Estimated by a model fitted to DFT

Pnma ZrPtGe(100) on P4/nmm TmOI(001) by ML-r²SCAN+rVV10 (remark: this method failed a lab check: work of separation) -> interface separation energy 1.15 J/m2